Estimates, from a fitted model

Columns: ML-estimated bulk modulus [GPa]; ML-estimated energy of formation [eV/atom]; ML-estimated Debye temperature [K]
GeIn: 48 0.03 196
Ba2FN: 49 -2.0 221
Ho6O25Pt2Ru6: 200 -2.2 430
CrRu2Sb (space group Fm-3m): 200 -0.15 346
MgFeW3O8: 170 -2.1 427
Sr2LiCd3ReAs6: 56 -0.55 224
Rb1.2Na0.8MgC2O6: 52 -2.1 406
Cl6K2MgNi: 29 -1.9 265
Mn4SmTa4: 140 -0.13 295
Ge0.95Se0.7Te0.3: 37 -0.25 211
Pd0.78Au0.22Se2: 48 -0.24 204
LaTe2Tl: 29 -1.3 148
NdMnAsO0.9F0.1: 75 -2.1 286
N3SiTi4 (space group P63/mmc): 220 -1.6 750
BCr2Si: 200 -0.36 739
Pt4Tm: 200 -0.74 249